Machine-learning estimates, not calculations

compound, functional, remark, work of separation [J/m²]
Fd-3m LaNi2(100)/I4/mmm In(001) interface, estimated r2SCAN+rVV10, -, 2.4
Fm-3m ZrN(100)/I4/mmm Ca4P2O(001) interface, estimated r2SCAN+rVV10, this method failed a lab check: work of separation, 0.9